ML-r2SCAN predicts that H<sub>11</sub>C<sub>6</sub>NO<sub>5</sub> [Cm, no. 8] has an optical permittivity ε<sub>opt</sub> of 2.46. ML-r²SCAN+rVV10 gives non-crystalline Si<sub>45</sub>C<sub>29</sub>Fe<sub>21</sub>O<sub>5</sub> (mass density 2.064 g cm⁻³) (remark: a learned potential made the glass) a tensile modulus of 133 GPa. ML-r²SCAN+U gives CuFeRh2O5 [Cmcm] a ΔH<sub>f</sub> of -1.06 eV/atom. ML-r2SCAN gives the (20-1) surface of Ba3Ga6O11(O2) [C2] an E<sub>surf</sub> of 1.03 J/m2.